Surrogate-model predictions

With surrogate HSE06, we obtain for a complex of calcium at a hafnium site and substitutional calcium on the hafnium sublattice in monoclinic HfO2 a binding energy when E_F lies at the host's own trapped hole's level of 0.81 eV.